Calculated results with some random noise added

β-Ga2O3, Li diffusing interstitially, q=+1 by approximate HSE06 => migration barrier (along [0 1 0]) 0.42 eV
zinc-blende AsB, migration of the Al_B–V_B pair, q=-3 by approximate r2SCAN (remark: The r2SCAN search in 216 sites also met a path whose top is at only about 3.4 eV) => migration barrier (in all three dimensions) 3.95 eV